Machine-learning estimates, not calculations

* theta-Al2O3 in C2/m, complex of an extra, interstitial Cr atom and a N interstitial: ML-predicted HSE06 defect-pair binding energy for Cr_i(0) + N_i(-1) → Cr_i–N_i(-1) 0.74 eV
* zinc-blende SiGe in F-43m, O on Ge's site next to interstitial O, an ordered alloy: ML-estimated HSE06 pair binding energy (O_Ge(0) + O_i(0) → O_Ge–O_i(0)) 1.27 eV
* zircon-type ZrSiO4, pair made of an Al-for-Si substitution and interstitial vanadium: estimated HSE association energy (Al(Si)′ + vanadium(i)^••• → (Al(Si)–vanadium(i))^••, positive means attraction) 1.68 eV
* diamond-cubic Ge in Fd-3m, Zn occupying one Ge site adjacent to the Cl interstitial: ML-estimated HSE06 binding energy with the Fermi level at the conduction band's bottom 0.92 eV
* In0.5Ga0.5As, with In and Ga in alternate (001) planes (the real alloy is mostly random), interstitial O atom immediately neighbouring a single Ge atom replacing Ga: ML-estimated HSE06 complex binding energy with E_F at the valence band's top 0.09 eV
* wurtzite GaN, complex of one Be atom in an interstitial position and the N_i defect at nearest-neighbour separation: ML-predicted HSE06 binding energy of the complex formed via Be_i(+2) + N_i(0) → Be_i–N_i(+2) 1.01 eV
* alpha-quartz SiO2 in P3221, Hf-on-Si substitution directly beside B at a site normally held by Si: ML-predicted HSE06 binding energy (positive if they attract) (B_Si(0) + Hf_Si(0) → B_Si–Hf_Si(0)) 0.52 eV
* InGaZnO4 in P2/m, barium substituting for indium paired with cadmium in place of one zinc atom, an ordered alloy: ML-estimated HSE06 pair binding energy (Ba_In(+1) + Cd_Zn(+1) → Ba_In–Cd_Zn(+2)) -0.11 eV
* rutile SnO2, Hf on Sn's site next to Mn on Sn's site: estimated HSE06 binding energy associated with Hf_Sn(0) + Mn_Sn(0) → Hf_Sn–Mn_Sn(0) 0.18 eV
* rhombohedral LaAlO3, C on La's site next to Sn on La's site: ML-HSE06 pair binding energy (C_La(-5) + Sn_La(-1) → C_La–Sn_La(-6)) 0.62 eV
* cubic In2O3, Mg on the In sublattice and interstitial Co on neighbouring sites: ML-estimated HSE06 binding energy (positive if they attract) (Fermi level at the host's own trapped hole's level) 0.79 eV
* C-type Sc2O3, complex of one Cl atom in an interstitial position and a single Mn interstitial at nearest-neighbour separation: ML-HSE06 charge-neutral pair binding energy 0.81 eV